# Learned estimates of DFT results (not calculations)

Compound, Space group, System, Method, Remark, Result
AgCrTeO6, "Cc, no. 9", "neutral vacancy on the Cr sublattice, Cr-rich", ML-r2SCAN, -, formation energy 9.06 eV
Rb9RaMg3OsCl21, Cm, -, ML-r²SCAN+rVV10, -, hole mass 11.2 m_e
"Im-3m W(110) on Fddd TiSi2(111), fit 2", -, -, ML-r²SCAN+rVV10, this method failed a lab check, work of separation 4.16 J/m²
SrCa2ZrN, "P4/mmm, no. 123", -, ML-r2SCAN, -, plasma frequency 2.63 eV
a-Si0.5Sr0.28P0.22O1.83, -, -, ML-r²SCAN+rVV10, a learned potential made the glass, Young's modulus 54 GPa
NaYHPbF5, "P4212, no. 90", -, ML-HSE06, -, estimated band gap 5.82 eV
Mg2In2Te5, "P-3m1, no. 164", -, ML-rev-vdW-DF2, -, formation energy -0.53 eV per atom
As2S3 bilayer (space group No. 2), -, -, ML-r²SCAN+rVV10, this method failed a lab check, work of separation 0.261 J/m²
a-Ge35Sb15Se50, -, -, ML-HSE06, a learned potential made the glass, estimated gap without tail states 1.71 eV
Ba2Ag3In2, "Cmcm, no. 63", -, "ML-r²SCAN, quasi-harmonic to first order", -, mean linear thermal expansion at 300 K by r2SCAN 20.6 10⁻⁶/K
CaAlTaO5, C2/c, -, ML-PBEsol+U, -, electronic permittivity 3.87
LiZrON, Pmmn, "(001) surface, from the bulk band edges", ML-HSE06, -, ionization energy 5.18 eV